Surrogate-model predictions

At the ML-estimated r2SCAN+rVV10 level, Ni3B (010) on AuZn (100) shows an ideal work of separation of 3.98 J/m².
At the ML-estimated r2SCAN+rVV10 level, Ni2Si (101) on bcc W (110) shows an ideal work of separation of 5.02 J/m².